Surrogate-model predictions

[ML-predicted HSE06] baddeleyite-type hafnium dioxide, complex formed by a lutetium dopant on a hafnium site and an arsenic dopant on a hafnium site: binding energy of the complex (energy released on pairing) for As_Hf (q = +1) + Lu_Hf (q = 0) ⇌ (As_Hf–Lu_Hf) (q = +1) = 0.43 eV
[ML-HSE06] c-elemental silicon, complex formed by the carbon interstitial and a substitutional scandium atom: binding energy of the complex (energy released on pairing) for Fermi energy at the valence band edge = 1.42 eV